A machine-learned model estimated all of the following values to approximate the stated functional; they are not calculations or measurements. Some random noise has been added.

For a system consisting of the Cr–Ni complex (Cr_Si–Ni_i) in zinc-blende GeSi (F-43m, no. 216, an ordered alloy), the ML-predicted HSE06 binding energy (neutral pair from neutral constituents, positive = bound) is 1.6 eV.
As for a single C2BiV defect in diamond-cubic germanium (No. 227) (remark: all defects neutral), the overall binding energy with ML-predicted HSE06 comes out at 2.2 eV.
Here the interstitial trapping energy for an extra Ta atom between lattice sites added to the vacancy-centred Bi4V cluster in diamond-cubic Ge (Fd-3m) (remark: all defects neutral) is given by ML-predicted HSE06 as 1.0 eV.
With the ML-predicted HSE06 functional, the binding energy (positive if they attract) (between neutral defects) for interstitial niobium paired with beryllium at a substitutional site in diamond cubic Si works out to 2.5 eV.
The short answer is that the ML-predicted HSE06 pair binding energy (positive = bound) for neutral pair from neutral constituents for a vacancy of Ge next to interstitial Hf in diamond-cubic Ge (Fd-3m) is about 2.98 eV.
